Properties predicted by machine learning for known or invented materials (not calculations):

InGa2Sb3 (space group Cc); ML-r²SCAN and r²SCAN+rVV10; static dielectric constant: 17.2
MgAlSbTe (space group R3m); ML-HSE06; static dielectric constant: 9.4
GaAlCrF6 (space group C2); ML-r²SCAN+U and HSE06; static dielectric constant: 10.0
Hf(CN2)2 (space group R3); ML-r²SCAN; static dielectric constant: 10.3
Ba2PrOsO6 (space group C2/m); ML-r²SCAN and HSE06; static dielectric constant: 24.0
CoAlO3 (space group C2/m); ML-r²SCAN; static dielectric constant: 8.9
Gd2Zn2GeO6 (space group Pc); ML-r²SCAN; static dielectric constant: 18.2
BaLaGaTiO6 (space group F-43m); ML-r²SCANh; static dielectric constant: 48.1
C4H12Cu3N20 (space group P-1); ML-r²SCAN; static dielectric constant: 5.43
CaZnGeO4 (space group Pnma); ML-r²SCAN+U and HSE06; static dielectric constant: 9.0
AsH4Ni(HCO2)F2 (space group C2/c); ML-r²SCAN+U+rVV10 and HSE06; static dielectric constant: 4.67
K5La2Cl3F8 (space group Cc); ML-r²SCAN; static dielectric constant: 8.4
RbBiS2 (space group R3m); ML-r²SCAN+rVV10 and HSE06; static dielectric constant: 34.2
Ra2CuSi2O7 (space group P-42_1m); ML-r²SCAN and HSE06; static dielectric constant: 9.1
C17H14O6 (space group P-1); ML-r²SCAN and r²SCAN+rVV10; static dielectric constant: 4.19
Tm2S3 (space group P2/m); ML-r²SCAN; static dielectric constant: 15.5
Gd3PaTiAlClO10 (space group P21/c); ML-r²SCAN; static dielectric constant: 23.5
CaSmAlSiO6 (space group R3); ML-r²SCAN; static dielectric constant: 19.5
FeCu12Bi3O12 (space group Cm); ML-r²SCAN+rVV10, with PBEsol's ε∞; static dielectric constant: 15.7
HfFe2AsS3O16 (space group P-1); ML-r²SCANh; static dielectric constant: 9.8
Ni2(Se2O7)(SeO4) (space group Cmc21); ML-HSE06; static dielectric constant: 6.42
Ag3NTeO3 (space group R3c); ML-r²SCAN; static dielectric constant: 11.2
Rb2Ti4O9 (space group C2/m); ML-HSE06; static dielectric constant: 18.6
ordered Cd0.2Zn0.8S (space group P6_3mc); ML-r²SCAN and r²SCAN+rVV10; static dielectric constant: 8.5
ScAl2Si2BO12 (space group P4_2/nmc); ML-r²SCAN; static dielectric constant: 11.0
Sr3MgV2Ga4O15 (space group P-4m2); ML-HSE06; static dielectric constant: 11.5
Zn5CrIn3Ge2Te4S8 (space group P2_12_12_1); ML-r²SCAN and r²SCAN+rVV10; static dielectric constant: 11.9
Mg3Zn2N3F (space group P2_1/m); ML-HSE06; static dielectric constant: 17.1
Ba2ZnO2I2 (space group C2/m); ML-HSEsol; static dielectric constant: 10.6
åkermanite-type Ba2MnGe2O7; ML-r²SCAN+U and HSE06; static dielectric constant: 9.0
Gd2Si2O7 (space group Fd-3m); ML-r²SCAN and HSE06; static dielectric constant: 18.4
Zr3SiO8 (space group I-42m); ML-LDA; static dielectric constant: 21.3